A fitted model's guesses.

Si19.4Sc12Ta4.1Al1.9O48.2N14.4 glass was studied in ML-r²SCAN (remark: a learned potential made the glass), where its energy of formation equals -2.68 eV/atom. Within ML-r²SCAN+rVV10, P-62m TaN(10-10) on Pnnm In4Se3(010) (remark: this method failed a lab check) is found to have an interfacial work of separation of 1.80 J m-2. Within ML-r²SCAN with hybrid band edges, the a-Zr0.7Si0.3O2/AlGaAs2 interface (remark: a learned potential made the glass; this method failed a lab check) is found to have an electron tunneling barrier of 1.18 eV. Within ML-GGA-PBEsol, the (31-2) surface of Lu2Fe3O7 [C2/m] is found to have a workfunction of 4.30 eV. A dilute Cu solute in Pd [I4/mmm] was studied in ML-r²SCAN, where its solution energy relative to the elemental solute equals -0.18 eV. Within ML-r²SCAN, a crystalline Sr3Nb/a-ZrO2 gate stack, interfacial oxygen 4.5 nm⁻² (remark: a learned potential made the glass; this method failed a lab check) is found to have an EWF of 3.45 eV. sulfur monoxide [P21/c] was studied in ML-r²SCAN, where its bulk modulus B_0 equals 9.4 GPa. Within ML-HSEsol, Ca2H3F [P-4] is found to have an estimated band-gap energy of 4.00 eV.